Calculated results with some random noise added

compound	space group	case	functional	remark	result
bixbyite indium(III) oxide	Ia-3	Mo_In-Ga_In	approximate HSE06	-	transition level above valence band (+3/+2) 1.09 eV
GaP (gallium phosphide)	-	V_P-S_P	approximate HSE06	S_P–v_P(-1) can rearrange into a lower defect; the host may rearrange around S_P–v_P(-1); S_P–v_P(-2) can rearrange into a lower defect; S_P–v_P can rearrange into a lower defect	transition level above valence band (-1/-2) 1.41 eV
3C-silicon carbide	F-43m	V_C-V_C	approximate HSE06	-	transition level above valence band (+3/+2) 0.42 eV
hexagonal germania	-	Si_Ge-Al_Ge	approximate HSE06	-	transition level above valence band (0/-1) 1.44 eV
InGaZnO4	P2/m	interstitial O, an ordered alloy	approximate HSE06	-	transition level above valence band (+1/0) 0.76 eV
baddeleyite-type hafnia	-	N_O-C_O	approximate HSE06	the host may rearrange around C_O–N_O(+5); a level of C_O–N_O may be missing	transition level above valence band (+5/+3) 2.27 eV
cubic yttria	Ia-3	V_Y-Al_Y	approximate HSE06	the host may rearrange around Al_Y–v_Y(-1)	transition level above valence band (-1/-3) 2.05 eV
alpha-quartz silica	-	C_Si-B_Si	approximate HSE06	the host may rearrange around B_Si–C_Si(+1)	transition level above valence band (+1/0) 0.24 eV